Properties predicted by machine learning (not simulated directly)

According to ML-r²SCAN, GaRuAl11 [C2/m] has an ε_2 at 0.5 eV excluding the intraband (Drude) term of 147.

At the ML-r²SCAN level, Sr2Mg2In3 [Cmcm] shows an ε_2 at 0.5 eV excluding the intraband (Drude) term of 45.

According to ML-r²SCAN, Nb3Ru3Sn2Au [P-62m] has an ε_2 at 0.5 eV excluding the intraband (Drude) term of 37.

At the ML-r²SCAN level, Ir3RhAl4 [P4/mmm] shows an ε_2 at 0.5 eV excluding the intraband (Drude) term of 30.

At the ML-r²SCAN level, Li4GeC4 [P21/m] shows an ε_2 at 0.5 eV excluding the intraband (Drude) term of 12.

According to ML-r²SCAN, SnNiGa [Pbcm] has an ε_2 at 0.5 eV excluding the intraband (Drude) term of 58.

At the ML-r²SCAN+rVV10 level, InTaAs2 [I4/mmm] shows an ε_2 at 0.5 eV excluding the intraband (Drude) term of 27.

At the ML-r²SCAN level, LaMgSn2Si2 [P-3m1] shows an ε_2 at 0.5 eV excluding the intraband (Drude) term of 50.

According to ML-r²SCAN, Ca9Sc3Ir4Ru16 [Cmc21] has an ε_2 at 0.5 eV excluding the intraband (Drude) term of 65.

According to ML-r²SCAN, Gd4GeN2S [P-6m2] has an ε_2 at 0.5 eV excluding the intraband (Drude) term of 21.

According to ML-r²SCAN, Sr2Mn3Zn2 [C2/m] has an ε_2 at 0.5 eV excluding the intraband (Drude) term of 51.

According to ML-r²SCAN, ScTiW2C4 [Cmmm] has an ε_2 at 0.5 eV excluding the intraband (Drude) term of 42.

At the ML-r²SCAN level, PtPd3P2 [Cmc21] shows an ε_2 at 0.5 eV excluding the intraband (Drude) term of 57.

At the ML-r²SCAN level, MnCo2AuN [P4/mmm] shows an ε_2 at 0.5 eV excluding the intraband (Drude) term of 30.

At the ML-r²SCAN+rVV10 level, Sr4RhO [P2/m] shows an ε_2 at 0.5 eV excluding the intraband (Drude) term of 27.

At the ML-r²SCAN level, TiZn5 [C2/m] shows an ε_2 at 0.5 eV excluding the intraband (Drude) term of 43.

According to ML-r²SCAN, NbNiAl5 [P4/mmm] has an ε_2 at 0.5 eV excluding the intraband (Drude) term of 43.

At the ML-r²SCAN level, Ba2Au4Sc3Ru [Pc] shows an ε_2 at 0.5 eV excluding the intraband (Drude) term of 62.

At the ML-r²SCAN level, AcCr2Se2 [I4/mmm] shows an ε_2 at 0.5 eV excluding the intraband (Drude) term of 13.

At the ML-r²SCAN level, U8Zn2Ni2Ru3Au5 [Immm] shows an ε_2 at 0.5 eV excluding the intraband (Drude) term of 86.

According to ML-r²SCAN, Ba2Pt4MnGe3 [P-4m2] has an ε_2 at 0.5 eV excluding the intraband (Drude) term of 56.

According to ML-r²SCAN, Ba2CuH6 [I4/mmm] has an ε_2 at 0.5 eV excluding the intraband (Drude) term of 5.

At the ML-r²SCAN level, CaZrVMg2 [I-4m2] shows an ε_2 at 0.5 eV excluding the intraband (Drude) term of 49.

According to ML-r²SCAN, Sc2MnNb15NiRhC17 [Pmmm] has an ε_2 at 0.5 eV excluding the intraband (Drude) term of 70.